These calculated values have been blurred a little, so none is exact.

Q: What is the approximate HSE06 E_bind for F_O[+1] + Nb_Ti[+1] ⇌ (F_O–Nb_Ti)[+2] (> 0 is attractive) for Ti-site Nb neighboring O-site F in rutile (TiO2) (remark: sensitive to the host's soft mode)? A: about -0.55 eV.
Going by approximate r2SCAN, the energy barrier for migration along [1 0 0] for Ga migration by the interstitial mechanism in HfZrO4 (Pc, ordered ferroelectric, charge +3) should be 1.50 eV.
This section concerns a vacancy on the Mg sublattice neighboring O-site N in MgO (remark: N_O–v_Mg can rearrange into a lower defect), whose (−3/−2) triple acceptor level below the conduction band in approximate HSE06 is 2.7 eV.
We consider a vacancy on the C sublattice neighboring Si-site As in 4H-SiC, for which the approximate HSE06 (0/+1) donor level above the valence band is about 2.23 eV.
Modelling Ga migration by the interstitial mechanism in Al2O3 (C2/m, θ-phase, charge +1) with approximate r2SCAN, one finds that the energy barrier for migration along [0 1 0] is 0.95 eV.
The approximate r2SCAN value of the conduction band offset ΔEc (positive if lower in Si) for the Si0.75Ge0.25/Si(110) interface (remark: the alloy is an ordered stand-in) is -0.03 eV.
The value we adopt for the approximate r2SCAN+rVV10 rigid work of separation of monolayer Bi2Se3 on Cd(10-10) is 0.1 J/m².
Based on approximate r2SCAN, the site energy w.r.t. the main interface site (substituting for As, 1st In0.25Ga0.75As atomic layer) for substitutional Se on the As site at the In0.25Ga0.75As/GaAs(001) interface (1.56×10¹⁴ per cm²) is estimated at about 0.01 eV.
The value we adopt for the approximate r2SCAN (−2/−1) double acceptor level above the valence band of the F interstitial neighboring a vacancy on the Ge sublattice in zinc-blende Si0.5Ge0.5 (an ordered alloy) (remark: v_Ge–F_i can rearrange into a lower defect) is 0.70 eV.
The short answer is that the approximate r2SCAN with hybrid band edges electron injection barrier for the GaN–amorphous Ti0.8Hf0.2O1.22N0.52 interface (remark: a learned potential made the glass; this method failed a lab check: barrier for electrons) is 0.2 eV.
Applied to Sn_Al, Sn_Ga or Sn_In at the In0.5Al0.5As/In0.5Ga0.5As(001) interface (1.44×10¹⁴ per cm²), approximate r2SCAN gives the relative energy E_rel at the gallium site in the 4th atomic plane of In0.5Ga0.5As (main interface site as reference) as about -0.02 eV.
For GaP on Si(001) with In incorporated on Si sites at the interface (0.84×10¹⁴ per cm²), the impurity energy at the interface relative to the Si interior at the approximate r2SCAN level of theory is about -0.9 eV.
Applied to 1L-Sb2Te3 supported on Sb (0001), approximate r2SCAN+rVV10 gives the rigid work of separation as about 0.14 J/m².
Within approximate r2SCAN with HSE06 band edges, the electron Schottky barrier for ZrPt3 deposited on GaN (000-1) (remark: this method failed its lab check) comes to 1.7 eV.
Method: approximate r2SCAN; property: (0/+1) donor level above the valence band; structure: O-site C neighboring O-site C in sapphire (Al2O3) (remark: a level of C_O–C_O may be missing); value: 3.2 eV.
Entry for F on O's site next to Sn on Hf's site in monoclinic HfO2 (P21/c): approximate r2SCAN lowest calculated energy vs. the NN pair (charge +1, separation 4.98 Å) = 0.4 eV.
Modelling the BaSnO3/SrZrO3 heterojunction, (001) orientation, at the in-plane lattice constant of BiInO3 with approximate dielectric-dependent hybrid+SOC, one finds that the valence band offset ΔEv (positive if lower in SrZrO3) is about -0.08 eV.
